In place of calculations or measurements, all entries below give a machine-learned model's estimate of what the named method would yield. Some random noise has been added.

For reference, the ML-HSE06 neutral complex binding energy for the O_Se substitutional defect and a single W interstitial on neighbouring sites in ZnSe is 1.8 eV.
For the dopant segregation energy (positive if the dopant prefers the semiconductor interior to every interface site) of an extra Al atom between lattice sites at the Si(110) face beneath a layer of Mo (remark: an idealized interface), ML-r2SCAN yields -2.7 eV.
The value we adopt for the ML-HSE06 defect binding energy (pair and separate parts all uncharged, positive means bound) of a defect pair in fluorite CeO2 with Cr occupying one Ce site next to substitutional P on the O site is 4.47 eV.
System: a single Al interstitial trapped by a vacant site bordered by four Be in substitutional positions in germanium; functional: ML-HSE06; interstitial detachment energy (cost of moving the added interstitial far from the cluster, all species neutral): 2.9 eV.
For one Nb atom in an interstitial position at the buried interface of Rh2Sb-covered Si(110) (remark: an idealized interface), the dopant segregation energy expected from ML-r2SCAN is about -2.59 eV.
Within ML-HSE06, the binding energy (drop in energy from two distant neutral defects to one neutral pair) for Zr at a site normally held by Ge and As at a site normally held by Si in adjacent positions in the SiGe, ordered as zinc blende (the real alloy is random) lattice comes to 1.6 eV.
In the ML-r2SCAN description of Zn at an interstitial site at the interface of Si(001) with an overlayer of amorphous Y0.6B0.4O1.5 (remark: an idealized interface; a learned potential made the glass), the bulk-to-interface segregation energy is -0.77 eV.
In the ML-HSE06 description of substitutional Sr and an extra S atom between lattice sites in adjacent positions in the Ge lattice, the pair binding strength (energy by which the neutral pair lies below its separate neutral constituents) is 1.6 eV.
ML-HSE06 pair dissociation energy (energy needed to split the neutral pair into isolated neutral defects) for an extra Zr atom between lattice sites and the Zr_Ge substitutional defect on neighbouring sites in germanium: 1.92 eV.
In ML-HSE06, the pairing energy (isolated neutral defects minus neutral pair, positive if bound) associated with a pair of adjacent defects in monolayer WS2 comprising an extra Zn atom on the monolayer and a single Sb atom replacing S is 1.9 eV.
Density functional theory with ML-r2SCAN puts the relaxed separation work for a layer of Ir(111) on a substrate of Ru-ended caesium chloride-type RuSi(111) with 4.6 O atoms per square nanometre sandwiched between them (remark: not checked against measurements) at about 2.1 J/m2.
What does ML-r2SCAN give for the dopant segregation energy (positive if the dopant prefers the semiconductor interior to every interface site) of one Fe atom in an interstitial position at the SiGe(110) face beneath a layer of Nb3Au2 (relaxed from COD 1510447) (remark: an idealized interface)? -2.5 eV.
